Estimated by a model fitted to DFT

compound	symmetry	case	theory	result
Al2O3	C2/m	interstitial Sb in charge state +3, θ-phase	ML-estimated r2SCAN	migration energy 1.41 eV
polar orthorhombic HfO2	-	Y_Hf-Ni_i pair	ML-estimated HSE06	binding energy associated with Y_Hf(-1) + Ni_i(+1) → Y_Hf–Ni_i(0) 0.35 eV